Surrogate-model predictions

| Crystal | Method | Remark | Work of separation [J/m²] |
|---|---|---|---|
| LiPb(11-20) on a ScB₂(10-11) substrate | estimated r2SCAN+rVV10 | - | 1.7 |
| Ta₂Ni(110) on a PrMg(111) substrate | estimated r2SCAN+rVV10 | - | 3.1 |
| R-3m CuAlO2(01-12) on Cmcm DyCl3(010) | estimated r2SCAN+rVV10 | - | 0.4 |
| Pnma Ni2Ge(100) on Pnma SnS(100) | estimated r2SCAN+rVV10 | this method failed a lab check: work of separation | 1.1 |
| Ti-ended PbTiO₃(100) with a La(001) overlayer | estimated r2SCAN+rVV10 | this method failed a lab check: a work of adhesion's change between two substrates | 2.7 |
| Mg-ended MgB₂(0001) with a Bi(0001) overlayer | estimated r2SCAN+rVV10 | this method has passed no lab check, and failed one on pairs that react | 1 |
| K(100) on a NaCl(100) substrate | estimated r2SCAN+rVV10 | this method failed a lab check: work of separation | 0.2 |
| Nb₅Se₄(110) on a ZrSi₂(021) substrate | estimated r2SCAN+rVV10 | - | 1.2 |